Estimates for ideal, clean interfaces

formula	theory	remark	work of separation [J/m²]
C(110) (diamond type) with a CuZn(110) overlayer	ML-predicted r2SCAN+rVV10	this method failed its lab check	2.97
LaB₆(111)/YB₆(111) interface	ML-predicted r2SCAN+rVV10	-	3.39
Cmcm LaRh(001) on P-4m2 AlInP2(112) [zincblende (110)]	ML-predicted r2SCAN+rVV10	this method failed a lab check: work of separation	2.14
Ir(110)/PtSb(101̄0) interface	ML-predicted r2SCAN+rVV10	-	2.97
ZrTe(101̄0)/tetragonal PbTiO₃(210) interface	ML-predicted r2SCAN+rVV10	this method failed a lab check: work of separation	0.64
CoSi₂(110)/Ni₂Ge(100) interface	ML-predicted r2SCAN+rVV10	-	2.96
Fm-3m Ir(111) on Pm-3n W(111)	ML-predicted r2SCAN+rVV10	-	6.41
X2 oxyorthosilicate-type Y₂SiO₅(001) with a Na(110) overlayer	ML-predicted r2SCAN+rVV10	this method failed a lab check: a work of adhesion's change between two substrates	0.72
Fm-3m Xe(100) on P63mc BeO(10-10)	ML-predicted r2SCAN+rVV10	-	0.17
Ibam V6Si5(011) on R-3m NaInS2(10-14)	ML-predicted r2SCAN+rVV10	this method failed a lab check: work of separation	1.27
BaI₂(100)/ZnAl₂Se₄(100) interface	ML-predicted r2SCAN+rVV10	-	0.67
HfB₂(101̄1)/PbI₂(0001) [4H polytype] interface	ML-predicted r2SCAN+rVV10	this method failed a lab check: work of separation	0.46